Surrogate-model predictions

ML-predicted r²SCAN+rVV10 run on cubic Sc₃InN(110)/cubic YIr₂(110) finished: work per unit area to separate the interface into two free surfaces = 3.6 J/m^2